Estimated by a model fitted to DFT

Within ML-r²SCAN+rVV10, SmRh(100) [Pm-3m] on a Nb3Se4(10-10) [P6_3/m] substrate is found to have a separation work of 2.5 J/m^2.
Within ML-r²SCAN+rVV10, NbN(10-12) [P-6m2] on a Mg2SiO4(100) [Pnma] substrate (remark: this method failed a lab check: work of separation) is found to have a separation work of 1.9 J/m^2.
Pnma CoB(210) on P63mc MoN(10-10) was studied in ML-r²SCAN+rVV10, where its separation work equals 3.4 J/m^2.
PtGe(011) [Pnma] on a NaYS2(0001) [R-3m] substrate was studied in ML-r²SCAN+rVV10 (remark: this method failed a lab check: work of separation), where its separation work equals 0.5 J/m^2.
Within ML-r²SCAN+rVV10, P-4m2 HgCdTe2(001) [zincblende (100)] on F-43m InSb(100) is found to have a separation work of 1 J/m^2.
Within ML-r²SCAN+rVV10, Cmcm AgCuS(001) on F-43m GaP(111)B is found to have a separation work of 2.2 J/m^2.
Ga(001) [Cmce] on a CeO2(111) [Fm-3m] substrate was studied in ML-r²SCAN+rVV10 (remark: this method failed a lab check: work of separation), where its separation work equals 1.1 J/m^2.
Pt(100) [Fm-3m] on a Ba3V2O8(01-12) [R-3m] substrate was studied in ML-r²SCAN+rVV10 (remark: this method failed a lab check: work of separation), where its separation work equals 0.8 J/m^2.
TiN(100) [Fm-3m] on a HoTl(110) [Pm-3m] substrate was studied in ML-r²SCAN+rVV10, where its separation work equals 1.6 J/m^2.
Within ML-r²SCAN+rVV10, Ti2O(0001) [P-3m1] on a CaMg2As2(0001) [P-3m1] substrate (remark: this method failed a lab check: work of separation) is found to have a separation work of 1.7 J/m^2.
NdAlO3(10-14) [R-3c] on a Lu2O3(110) [Ia-3] substrate was studied in ML-r²SCAN+rVV10, where its separation work equals 1.8 J/m^2.
I41md NbAs(103) on Fm-3m KBr(100) was studied in ML-r²SCAN+rVV10 (remark: this method failed a lab check: work of separation), where its separation work equals 0.4 J/m^2.
Ti2AlN(0001) [P6_3/mmc] on an Y2BiO2(103) [I4/mmm] substrate was studied in ML-r²SCAN+rVV10, where its separation work equals 2.7 J/m^2.
Within ML-r²SCAN+rVV10, OsAl2(001) [I4/mmm] on a RuTe2(110) [Pa-3] substrate is found to have a separation work of 2 J/m^2.
Within ML-r²SCAN+rVV10, LiZn(110) [Fd-3m] on a BaAgP(10-10) [P6_3/mmc] substrate (remark: this method failed a lab check: work of separation) is found to have a separation work of 1 J/m^2.
Within ML-r²SCAN+rVV10, Ca(111) on SnO2(110) (rutile structure) (remark: this method failed a lab check: a work of adhesion's change between two substrates) is found to have an ideal work of separation (W_sep) of 3.2 J/m^2.